Neural-network predictions for real and hypothetical materials

At the ML-r2SCAN level, a Fe2B/ZnO(10-10) stack shows an interface energy of 2.67 J/m2. At the ML-r²SCAN with HSE06 band edges level, a fluorine-site vacancy in CrAsF6 (R-3, #148) (remark: further charges may be stable) shows a (0/-) defect level above the top of the valence band of 3.15 eV.